# Learned estimates of DFT results for possibly hypothetical materials (not first-principles results)

interface between TaSi$_{2}$ and Cd$_{2}$SeTe(001) by ML-DFT-r2SCAN → interface energy 1.6 J/m²
interface between ZrVSi and Cd$_{2}$SeTe(110) by ML-DFT-r2SCAN → interface energy 0.3 J/m²